At the ML-r2SCAN+rVV10 level, the (11-20) surface plane of rhombohedral SnBi₈Se [R3m] shows a surface energy of 0.5 J m-2. According to ML-r2SCAN+rVV10 with HSE06 band edges, palladium (110)/1L-PdSe₂ (remark: this method failed a lab check) has a Schottky barrier Φn of 1.1 eV. According to ML-HSE06 with spin–orbit coupling, Al0.0625Ga0.9375As0.1875Sb0.8125/In0.625Al0.1875Ga0.1875As0.875Sb0.125 on In0.375Ga0.625Sb(001) (remark: this method failed a lab check) has an Ec(In₀.₆₂₅Al₀.₁₈₇₅Ga₀.₁₈₇₅As₀.₈₇₅Sb₀.₁₂₅) - Ec(Al₀.₀₆₂₅Ga₀.₉₃₇₅As₀.₁₈₇₅Sb₀.₈₁₂₅) of -0.4 eV. At the ML-HSE06 with spin–orbit coupling level, Zn₀.₃₇₅Mg₀.₆₂₅S₀.₄₃₇₅Te₀.₅₆₂₅/gallium antimonide, pseudomorphic on GaSb(001) (remark: this method failed a lab check) shows an Ev(Zn₀.₃₇₅Mg₀.₆₂₅S₀.₄₃₇₅Te₀.₅₆₂₅) - Ev(GaSb) of -1.4 eV.